ML-DFT (r2SCAN) predicts that the (110) surface of Fe4Ge2N [I4/mcm] has a surface formation energy of 0.99 J m⁻².

ML-r²SCAN+U+rVV10 predicts that the (100) surface of monoclinic Bi3TiNbO9 [P2_1] has a surface formation energy of 1.03 J m⁻².